Surrogate-model predictions

ML-estimated HSE06 predicts that an interstitial Fe atom with W occupying one Al site as its nearest neighbour in corundum (Al2O3) (remark: shallow levels aren't counted) has a 0/-1 charge-state transition energy above the VBM of 6.37 eV.
estimated HSE06 predicts that a S atom occupying a Si site beside an O_Si substitution in diamond cubic Si (space group Fd-3m) has a binding energy (positive if they attract) (Fermi level at the valence band's top) of 1.77 eV.